Estimates, from a fitted model

# ML-estimated bandgap [eV]; ML-estimated bulk modulus [GPa]; ML-estimated thermal conductivity λ [W/(m K)]; ML-estimated ΔH_f [eV/atom]
Mg1 O6 Rb2 Se2 is 5.36 41.1 1.44 -1.78
Ba₂As₁.₅₁Bi₀.₄₉Se₅ is 1.25 32.5 0.469 -1.15
As1 Cd1 K3 O11 Re2 is 3.54 36.1 1.17 -1.87
Gd₀.₄MnGa₁.₆O₄ is 3.46 173 4.12 -2.46
Fe1 S5 Sc1 Sr2 is 1.05 58 1.50 -1.84
Gd2 Te4 Zn1 is 1.00 39.1 1.14 -1.30
Br6 H8 N2 Pt1 is 2.07 14.1 1.21 -0.47
Cs₁₉H₁₉Hg₇C₄N₄O₁₉ is 2.90 17.1 0.63 -1.08